| crystal | symmetry | system | functional | remark | result |
|---|---|---|---|---|---|
| tetragonal LiBeP | No. 129 | Cr_Li | ML-DFT-HSE06 | further charges may be stable | transition level above valence band (+1/0) 0.89 eV |
| triclinic Ag3CuSi2Te6 | No. 1 | V_Te^{0}, Te-rich conditions | ML-r²SCAN+rVV10 | - | formation energy 1.60 eV |
| tetragonal Bi14RuO24 | No. 82 | - | ML-DFT-PBEsol | - | formation energy -1.17 eV/atom |
| interface between AuCu and InAlP2 (001) | - | - | ML-DFT-r2SCAN | - | interface energy 0.66 J/m² |